Ca2SO3 (space group P21/c, monoclinic): ML-estimated enthalpy of formation = -2.5 eV per atom